- Sr4AlNbO8 (P21/c), Co on Nb's site: ML-r2SCAN with HSE06 band edges (remark: further charges may be stable) (1+/0) charge transition level above the VBM 0.85 eV
- Hf$_{3}$Rh$_{5}$–CdS(0001) interface: ML-r2SCAN with HSE06 band edges (remark: this method failed a lab check) electron barrier height -0.15 eV
- BaSnO$_{3}$/BiScO$_{3}$ heterojunction, pseudomorphic on PrScO$_{3}$(001): an ML model of a dielectric-dependent hybrid+SOC (remark: this method failed a lab check) valence-band offset (BaSnO$_{3}$ minus BiScO$_{3}$) -1.40 eV
- LiIn$_{2}$AsS$_{2}$ (I-4m2): ML-TASK predicted band-gap energy 1.85 eV